Estimated by a model fitted to DFT

crystal  method  remark  result
Im-3m Mo(111) on P-3m1 CaMg2N2(0001)  ML-predicted r2SCAN+rVV10  this method failed a lab check: work of separation  separation work 2.04 J/m2
Zr(0001)/C-terminated WC(0001) (tungsten carbide structure) interface  ML-predicted r2SCAN+rVV10  this method has passed no lab check, and failed one on pairs that react  ideal work of separation (W_sep) 7.74 J/m2